Estimates, from a fitted model

Each compound, then its ML-estimated atomic volume Ω [Å³/atom]
SrGe2TeO8: 14.05
CeGa4Ru: 18.17
TiFePdAl: 13.75
NaCoF6: 12.72
Ge2H2O3: 13.27
Dy5Au2S2 [Cmce]: 23.1
CeAuGa3: 20.0
Nd1.5Pr1.5AlN0.985O0.06 [Pm-3m]: 24.1
BaY2Se4: 28.4
HfSnAu: 20.1
Cu2Nd2O9Sr4: 14.45
CrZnSbF: 17.29
Zr0.5Hf4.5Si3: 18.26
AgPt2ICl4: 24.7
Ga8H12I2O: 17.63
Gd3Se3Br: 26.3
C9H10ClN0.9Br0.1O3: 10.15
CaGe2Tl: 23.6
RbSb2Br7: 34.7
LiCaIn3N4: 13.68
ScPb2F7: 14.39
LiH9Hf2Se5O12: 12.46
Tb5Co4C14: 11.92
Na3IN2O6: 14.83
Ho3KO6: 14.61
Sr2MgBi2: 34.6
CsGaAs2O7: 15.18
PWC6O5F4: 15.38
SrTaS3: 21.8
Ce21Mn8Bi7C12: 22.5
ordered Sr0.75Ca0.25CoO3 [P1]: 11.57
B5H8S2: 11.38